These calculated values have been blurred a little, so none is exact

1. orthorhombic HfO2 (hafnium oxide) [Pca2_1], (Va(O) + C(O)) complex: approximate HSE06 hybrid DFT transition level above valence band (0/-2) 4.62 eV